Estimates, from a fitted model

The ML-estimated Debye temperature exhibited by In2Ga0.3Al0.7As3 is 291 K.

Update: Ho2CuB7.36P0.64O16 ML-estimated energy gap is 3.93 eV.